# Surrogate-model predictions for real and hypothetical materials

We ran ML-DFT (r2SCAN) on Pb3ZrHf2O9 (Pmm2) and found that its highest longitudinal piezoelectric charge constant d is 63 pC/N.